A fitted model's guesses for materials that may not exist (not simulated directly):

According to ML-hybrid DFT (HSE06), La2Zn4Fe4PtAu20 [P4/mmm] has an estimated band-gap energy of 0.00 eV.